At the ML-r2SCAN+SOC level, Ca₇Sc₁₄Ta₁₄GeN₄₄ (space group P2) shows a spin-splitting parameter α of the valence band of 0.0907 eV Å.

According to ML-r2SCAN+SOC, NaHgAlCl6 (space group C2) has a spin-splitting parameter α of the valence band of 0.1121 eV Å.

At the ML-r2SCAN+SOC level, Ca₃In₄Fe₂P₂O₁₇ (space group I4̄) shows a spin-splitting parameter α of the valence band of 0.0391 eV Å.

At the ML-r2SCAN+SOC level, Rb₄NpPa₃V₈O₃₂ (space group I4mm) shows a spin-splitting parameter α of the valence band of 0.0737 eV Å.

At the ML-r2SCAN+SOC level, Mg₂HfO₄ (space group C2) shows a spin-splitting parameter α of the valence band of 0.1085 eV Å.

According to ML-r2SCAN+SOC, KCa₂NpO₆ (space group R3) has a spin-splitting parameter α of the valence band of 0.1990 eV Å.

According to ML-r2SCAN+SOC, K₃Li₂Sb₃MoSe₁₀ (space group I4̄2m) has a spin-splitting parameter α of the valence band of 0.1708 eV Å.

According to ML-r2SCAN+SOC, CsNa₂Sn₃F₁₅ (space group C2/m) has a spin-splitting parameter α of the valence band of 0.0000 eV Å.

According to ML-r2SCAN+SOC, C2H3CoO2 (space group P21/m) has a spin-splitting parameter α of the valence band of 0.0000 eV Å.

At the ML-r2SCAN+SOC level, N26H46O4 (space group P-1) shows a spin-splitting parameter α of the valence band of 0.0000 eV Å.

According to ML-r2SCAN+SOC, calcium amide (space group I4₁/amd) has a spin-splitting parameter α of the valence band of 0.0000 eV Å.

According to ML-r2SCAN+SOC, Hg₁₁Ga₄As₄Cl₁₆ (space group C2/m) has a spin-splitting parameter α of the valence band of 0.0000 eV Å.

At the ML-r2SCAN+SOC level, TlNaO(SeO₄) (space group C2/c) shows a spin-splitting parameter α of the valence band of 0.0000 eV Å.

According to ML-r2SCAN+SOC, Na₃(HF₂)F₂ (space group Pmmn) has a spin-splitting parameter α of the valence band of 0.0000 eV Å.

According to ML-r2SCAN+SOC, CdBeTe₂ (space group Cm) has a spin-splitting parameter α of the valence band of 0.2021 eV Å.

According to ML-r2SCAN+SOC, Sr₃Ce₂HfP₆ (space group C2/m) has a spin-splitting parameter α of the valence band of 0.0000 eV Å.

According to ML-r2SCAN+SOC, SrSb2Al4Se12 (space group C2/c) has a spin-splitting parameter α of the valence band of 0.0000 eV Å.

At the ML-r2SCAN+SOC level, NaBe₂InF₈ (space group C2/m) shows a spin-splitting parameter α of the valence band of 0.0000 eV Å.

At the ML-r2SCAN+SOC level, FrYZn₂I₈ (space group R3̄) shows a spin-splitting parameter α of the valence band of 0.0000 eV Å.

At the ML-r2SCAN+SOC level, Rb2TiBi2S6 (space group C2/m) shows a spin-splitting parameter α of the valence band of 0.0000 eV Å.

According to ML-r2SCAN+SOC, BaY₂PF₁₁ (space group I4̄2m) has a spin-splitting parameter α of the valence band of 0.0617 eV Å.

According to ML-r2SCAN+SOC, CaScO(BO₃) (space group P1) has a spin-splitting parameter α of the valence band of 0.0463 eV Å.

At the ML-r2SCAN+SOC level, sodium pyrosulfate (space group Imma) shows a spin-splitting parameter α of the valence band of 0.0000 eV Å.

According to ML-r2SCAN+SOC, NdNb₂O₆F (space group P1̄) has a spin-splitting parameter α of the valence band of 0.0000 eV Å.